Machine-learning estimates, not calculations

Within ML-estimated HSE06, the 1NN complex of one Si atom in place of a host Ge atom with the Co_i defect in germanium is found to have a binding energy of the neutral pair of 0.04 eV. Within ML-estimated HSE06, the O_N-Sn_B complex in cubic BN is found to have a complex binding energy, O_N(+1) + Sn_B(+1) → O_N–Sn_B(+2) of -0.72 eV. Within estimated HSE06, N on O's site next to interstitial Cr in monoclinic ZrO2 (remark: shallow levels aren't counted) is found to have a +8/+7 charge-state transition energy above the VBM of 0.44 eV. Within surrogate HSE06, a nearest-neighbor pair of a Zr interstitial and a N atom at an interstitial site in HfZrO4 (Pc) (an ordered alloy) (remark: shallow levels aren't counted) is found to have a E(0/-1) − E_VBM of 4.63 eV.